Surrogate-model predictions

Task: estimate the ML-r²SCAN+rVV10 result for a 6H SiC (0001)B/orthorhombic Ag2SeO4 (001) stack.
Answer: work of separation 2.1 J/m²

Q: What does ML-r²SCAN+rVV10 give for the CaCO3 (10−14)–Y (0001) interface (remark: this method failed a lab check: a work of adhesion's change between two substrates)?
A: The work of separation is 1 J/m².

Task: estimate the ML-r²SCAN+rVV10 result for a cubic TmAu (111)/hexagonal C (0001) stack.
Answer: work of separation 1.1 J/m²

Q: What does ML-r²SCAN+rVV10 give for a cubic LaPb3 (111)/hcp Lu (10-11) stack?
A: The work of separation is 2.2 J/m².